* Ba2Y3GaSnS9 (C2/m): ML-r2SCAN shear modulus 26.0 GPa
* Au4ZnIn2Sn3 (P6/mmm): ML-r2SCAN shear modulus 17.3 GPa
* Y3Mn2O6Br (P2/c): ML-r2SCAN+U+rVV10 shear modulus 38.6 GPa
* CuZnGe (F-43m): ML-r2SCAN shear modulus 28.2 GPa
* NaZnHfF7 (R3): ML-r2SCAN shear modulus 20.4 GPa
* Sr4PdO5 (I4/m): ML-r2SCAN shear modulus 56 GPa
* Ba3Li2ZnRhAu3 (P-43m): ML-r2SCAN shear modulus 13.1 GPa
* GdZr3ZnNi3B4 (I4/mmm): ML-r2SCAN shear modulus 89 GPa